ML estimates for known or invented materials:

RbMn2TlBr6 (No. 156)
functional: ML-r2SCAN+U
phonon free energy at 50 K: 14.9 meV/atom

Sn7GeSe16 (No. 186)
functional: ML-r2SCAN+rVV10
phonon free energy at 50 K: 24.8 meV/atom

Cr2Ta2O11 (No. 11)
functional: ML-r2SCAN+U
phonon free energy at 50 K: 75.5 meV/atom

Cu3Pd4Pb3N4F24 (No. 14)
functional: ML-DFT (r2SCAN)
phonon free energy at 50 K: 55.5 meV/atom

Cu2NiTe4 (No. 15)
functional: ML-r2SCAN+U
phonon free energy at 50 K: 20.8 meV/atom

CaY2Mn2CrGaS8 (P-1)
functional: ML-DFT (r2SCAN)
phonon free energy at 50 K: 35.7 meV/atom

Ba2InCrO6 (No. 186)
functional: ML-r2SCAN+U
phonon free energy at 50 K: 54.9 meV/atom

ZnFeAlS4 (Imma)
functional: ML-DFT (r2SCAN)
phonon free energy at 50 K: 44.3 meV/atom

Ti2VO6 (No. 84)
functional: ML-DFT (r2SCAN)
phonon free energy at 50 K: 73.9 meV/atom

RuIrO4 (No. 65)
functional: ML-DFT (r2SCAN)
phonon free energy at 50 K: 80.5 meV/atom

Ag2Ga2TeSe3 (C2)
functional: ML-DFT (r2SCAN)
phonon free energy at 50 K: 22.5 meV/atom

AlSbO4 (No. 152)
functional: ML-DFT (r2SCAN)
phonon free energy at 50 K: 80.8 meV/atom

CeSiScO5 (No. 144)
functional: ML-r2SCAN+U
phonon free energy at 50 K: 76.5 meV/atom

Mg2Ga2Te3S2 (No. 164)
functional: ML-r2SCAN+rVV10
phonon free energy at 50 K: 29.7 meV/atom

PrGaO3 (R-3c)
functional: ML-DFT (r2SCAN)
phonon free energy at 50 K: 60.1 meV/atom

BaAl2Te2S2 (No. 66)
functional: ML-r2SCAN+rVV10
phonon free energy at 50 K: 34.5 meV/atom